| crystal | symmetry | method | atomisation energy per atom including spin-orbit effects [eV atom⁻¹] |
|---|---|---|---|
| Ni2RhSn2 | C2/m | ML-DFT-r2SCAN | 4.3 |
| Zn2Cu2RhNiHf2 | P-4m2, tetragonal | ML-DFT-r2SCAN | 4.4 |
| Fe2HfN4 | Cmcm, orthorhombic | ML-DFT-r2SCAN | 5.4 |
| Zr6TaMg5 | Cmmm | ML-DFT-r2SCAN | 4.1 |
| Zr3Ti4SbAuC3 | C2 | ML-DFT-r2SCAN | 6.2 |
| LaNi4Te8 | I4/mmm | ML-DFT-r2SCAN | 3.4 |
| TaTi4Nb3B16 | Cmmm | ML-DFT-r2SCAN | 6.9 |
| Pb2Ti2Rb2O7 | P-3m1, trigonal | ML-DFT-r2SCAN | 5.0 |
| RuZn2LaCa2 | I4/mmm, tetragonal | ML-DFT-r2SCAN | 3.0 |
| Fe12Co3Mn | P4/mmm, tetragonal | ML-DFT-r2SCAN | 4.6 |
| PtRhMnMg | F-43m, cubic | ML-DFT-r2SCAN | 4.5 |
| Pd2Y7AsSe | Imm2, orthorhombic | ML-DFT-r2SCAN | 4.8 |
| TeOH2 | I-43d, cubic | ML-r2SCAN+rVV10 | 3.1 |
| SnTi6Hf | Amm2, orthorhombic | ML-DFT-r2SCAN | 4.7 |
| Sc3B3N | R-3m, rhombohedral | ML-DFT-r2SCAN | 6.2 |
| TmNb2Sr | F-43m, cubic | ML-DFT-r2SCAN | 4.4 |